Output of a DFT surrogate (not first-principles results):

Compound; Symmetry; Functional; Remark; Result
SbSeF; Pnma; ML-r2SCAN and r2SCAN+rVV10; -; electronic part of the relative permittivity (εel) 7.91
monoclinic Tl2NpGeS4; P2/m, no. 10; ML-r2SCAN+rVV10; -; estimated bandgap 0.59 eV
amorphous Hf45Al37Zr12La6 oxynitride with 33% N; -; ML-r2SCAN+rVV10; a learned potential made the glass; Young's modulus of elasticity 152 GPa
Ti2Nb4HN5; P63mc; ML-r2SCAN; -; enthalpy of formation -1.34 eV per atom
tetragonal YSi2 (001) on top of chalcopyrite CuInTe2 (001); -; ML-r2SCAN+rVV10 with HSE06 band edges; this method failed a lab check; Ec − EF at the interface 0.53 eV
cubic antiperovskite Sr3BiN (110)/hexagonal WSe2 (0001) junction, lattice match 2; -; ML-r2SCAN+rVV10 with HSE06 band edges; -; valence band offset of Sr3BiN with respect to WSe2 1.20 eV
rhombohedral CoRh (01-12); R-3m, no. 166; ML-r2SCAN+rVV10; -; surface energy σ 2.55 J/m^2
Na2CO3; I4/m; ML-r2SCAN; -; effective mass of holes 5.6 mₑ
trigonal La2MgPt3Ga2; P3m1, no. 156; ML-r2SCAN; -; Drude plasma frequency 4.35 eV
orthorhombic Ba3VSn2S9; P2_12_12_1, no. 19; ML-r2SCAN; -; electronic part of the relative permittivity (εel) 5.86
tetragonal Np3Si2; P4/mbm, no. 127; ML-r2SCAN; -; Drude plasma frequency 2.16 eV
Zr0.46Ge0.32Hf0.22O2 glass; -; ML-r2SCAN; a learned potential made the glass; ε(0) 16.4